| crystal | symmetry | functional | formation energy [eV/atom] |
|---|---|---|---|
| CsYGeI6 | P312 | ML-r2SCAN+rVV10 | -1.2 |